{"compound": "Cu2Al2SeS3", "space_group": "C2", "system": "Mg on Cu's site, in the growth that favours it most", "method": "ML-r2SCAN with HSE06 band edges", "remark": "further charges may be stable", "formation energy with Fermi level in mid gap [eV]": 0.82}
{"compound": "PdCa4Se3", "space_group": "No. 71", "system": "Cu(i)", "method": "an ML model of the study of a defect (r2SCAN+rVV10, against HSE06's band edges, with one trapped carrier's self-interaction removed)", "remark": "further charges may be stable", "defect's formation energy in mid-gap, under the growth that favours it [eV]": 1.23}
{"compound": "Bi2Po4O11", "space_group": "No. 14", "system": "Po(i), in the growth regime where the defect forms most readily", "method": "ML-r2SCAN with HSE06 band edges", "remark": "further charges may be stable", "formation energy with Fermi level in mid gap [eV]": 2.63}
{"compound": "aluminum orthotantalate", "space_group": "No. 12", "system": "F(O), in the growth regime where the defect forms most readily", "method": "ML-r2SCAN with HSE06 band edges", "remark": "further charges may be stable", "formation energy with Fermi level in mid gap [eV]": -0.63}